orthorhombic Al$_{2}$LaY (Amm2) / ML-DFT-r2SCAN / CIELAB lightness L*: 77
tetragonal AlMn$_{2}$Pd$_{9}$ (P4/mmm) / ML-DFT-r2SCAN / CIELAB lightness L*: 82
TmPd2Te (Fm-3m) / ML-DFT-r2SCAN / CIELAB lightness L*: 73
trigonal Ag$_{2}$AuGe$_{6}$ (P$\bar{3}$m1) / ML-DFT-r2SCAN / CIELAB lightness L*: 82
hexagonal CaSrZn$_{4}$ (P6/mmm) / ML-DFT-r2SCAN / CIELAB lightness L*: 86
tetragonal CuRu4WVGe (P4/mmm, No. 123) / ML-DFT-r2SCAN / CIELAB lightness L*: 82
SrPdSb (I41md) / ML-DFT-r2SCAN / CIELAB lightness L*: 71
hexagonal GePdPt (P6$_{3}$mc) / ML-DFT-r2SCAN / CIELAB lightness L*: 79
Ba2Te5Pt4 (Fmmm) / ML-DFT-r2SCAN / CIELAB lightness L*: 71
BaZnNb2 (Cmcm) / ML-DFT-r2SCAN / CIELAB lightness L*: 77
tetragonal CaRh$_{4}$Zn$_{8}$ (I4/mmm) / ML-DFT-r2SCAN / CIELAB lightness L*: 75
hexagonal SiSnSr (P6$_{3}$/mmc) / ML-DFT-r2SCAN / CIELAB lightness L*: 75